Estimated by a model fitted to DFT

ML-estimated DFT-r2SCAN gives Ru_i diffusion in zinc-blende cadmium telluride (charge state +4) a migration barrier of 1.22 eV.

estimated DFT-r2SCAN gives Zn_i diffusion in zircon-type ZrSiO4 (charge state 0) a migration barrier of 0.34 eV.

surrogate DFT-r2SCAN predicts that Pd_i diffusion in zinc-blende ZnS (charge state +3) has a migration barrier of 0.85 eV.

ML-predicted DFT-HSE06 predicts that Be migration by the interstitial mechanism in BAs in F-43m (zinc-blende, charge +2) has a migration barrier of 1.05 eV.

ML-predicted DFT-r2SCAN gives In_i diffusion in rutile tin dioxide (charge state +1) a migration barrier of 0.71 eV.

ML-estimated DFT-r2SCAN gives Ge migration by the interstitial mechanism in WSe2 in P63/mmc (bulk 2H, charge 0) a migration barrier of 1.09 eV.

surrogate DFT-r2SCAN gives B_i diffusion in zinc-blende ZnTe (charge state 0) a migration barrier of 0.71 eV.

ML-DFT-r2SCAN predicts that vacancy-assisted diffusion of substitutional Fe on C sites in 4H-silicon carbide (charge state 0) has a migration barrier of 4.93 eV.

estimated DFT-r2SCAN gives Cr_i diffusion in zinc-blende indium phosphide (charge state 0) a migration barrier of 0.8 eV.

ML-estimated DFT-r2SCAN predicts that Hf_i diffusion in zinc-blende gallium phosphide (charge state +4) has a migration barrier of 2.39 eV.

ML-estimated DFT-r2SCAN predicts that C migration by the interstitial mechanism in Al2O3 in R-3c (corundum, charge +2) has a migration barrier of 3.14 eV.

ML-predicted DFT-r2SCAN predicts that F migration by the vacancy mechanism in TiO2 in I41/amd (anatase, on O's site, paired with a vacancy of O, charge +1) has a migration barrier of 2.34 eV.

ML-estimated DFT-r2SCAN gives Ga_i diffusion in tetragonal zirconia (charge state +1) a migration barrier of 1.54 eV.

ML-DFT-HSE06 gives As_i diffusion in wurtzite aluminum nitride (charge state 0) a migration barrier of 1.11 eV.

ML-estimated DFT-HSE06 gives In migration by the interstitial mechanism in Si2N2O in Cmc21 (orthorhombic, charge +3) a migration barrier of 0.96 eV.

ML-estimated DFT-r2SCAN gives Ru_i diffusion in garnet YAG (charge state +2) a migration barrier of 1.44 eV.

ML-predicted DFT-r2SCAN gives vacancy-assisted diffusion of substitutional Ni on Hf sites in monoclinic hafnium oxide (charge state +2) a migration barrier of 2.96 eV.

estimated DFT-r2SCAN gives vacancy-assisted diffusion of substitutional Fe on Co sites in hcp cobalt a migration barrier of 0.74 eV.

ML-predicted DFT-r2SCAN predicts that vacancy-assisted diffusion of substitutional Ni on Ca sites in fluorite-type calcium fluoride (charge state -1) has a migration barrier of 2.06 eV.

ML-estimated DFT-r2SCAN gives vacancy-assisted diffusion of substitutional Se on C sites in diamond-cubic carbon (charge state -2) a migration barrier of 8.85 eV.

surrogate DFT-HSE06 predicts that vacancy-assisted diffusion of substitutional La on Sc sites in bixbyite scandium oxide (charge state -3) has a migration barrier of 2.79 eV.

estimated DFT-r2SCAN gives vacancy-assisted diffusion of substitutional Bi on Si sites in diamond-cubic silicon (charge state 0) a migration barrier of 2.18 eV.

ML-DFT-HSE06 gives Cu_i diffusion in orthorhombic yttrium fluoride (charge state +1) a migration barrier of 1.14 eV.

surrogate DFT-r2SCAN predicts that vacancy-assisted diffusion of substitutional Al on N sites in rock-salt titanium nitride has a migration barrier of 3.88 eV.